Learned estimates of DFT results:

a SrGe8Se2(0001) slab (P-3m1) was studied in ML-r2SCAN, where its ionization energy equals 2.5 eV.
Pnma InSbS3(001) on P63/mmc K3Sb(0001) was studied in ML-r2SCAN+rVV10 with HSE06 band edges, where its VBM of InSbS3 relative to K3Sb equals -1.9 eV.
Within ML-HSE06, MgBe2F6 (I4/mmm) is found to have an estimated bandgap energy of 9.7 eV.
Sr and Hf on each other's sites in Sr2HfS4 (Pbam) (charge: 0) was studied in ML-r2SCAN+rVV10, where its swap energy ΔE_swap for two nearby atoms equals 1.4 eV.